# ML estimates for possibly hypothetical materials

We ran ML-DFT-r2SCAN on Ca4Nb4V8Sb2Pd5 (space group P3m1) and found that its interband contribution to ε2 at 1.25 eV is 33.

We ran ML-DFT-r2SCAN on Ti₂MnSb₃ (space group P6₃/mmc, no. 194) and found that its interband contribution to ε2 at 1.25 eV is 23.

When Y2MgAu2 (space group Immm) is calculated with ML-DFT-r2SCAN, the interband contribution to ε2 at 1.25 eV is 26.

When Y₂Pd₃ZnGa₄ (space group P-4m2, no. 115) is calculated with ML-DFT-r2SCAN, the interband contribution to ε2 at 1.25 eV is 21.

We ran ML-DFT-r2SCAN on La₂Mn₇Ge₃ (space group P2/m, no. 10) and found that its interband contribution to ε2 at 1.25 eV is 27.

We ran ML-DFT-r2SCAN on YRh₂Ge₂ (space group I4/mmm, no. 139) and found that its interband contribution to ε2 at 1.25 eV is 24.

We ran ML-DFT-r2SCAN on Sc₂Pd₅TiSi₂ (space group P4/mbm, no. 127) and found that its interband contribution to ε2 at 1.25 eV is 25.

When Tm₄ZrIr₂Cu (space group R-3m, no. 166) is calculated with ML-DFT-r2SCAN, the interband contribution to ε2 at 1.25 eV is 26.

We ran ML-DFT-r2SCAN on Sr₂AgAu₂S₄ (space group C2/m, no. 12) and found that its interband contribution to ε2 at 1.25 eV is 2.6.

When Ti₂Sb₂GaBe (space group P-6m2, no. 187) is calculated with ML-DFT-r2SCAN, the interband contribution to ε2 at 1.25 eV is 23.

When BaLaGe₃ (space group I-42d, no. 122) is calculated with ML-DFT-r2SCAN, the interband contribution to ε2 at 1.25 eV is 19.

When TiNb₂B₂ (space group P4/mbm, no. 127) is calculated with ML-DFT-r2SCAN, the interband contribution to ε2 at 1.25 eV is 25.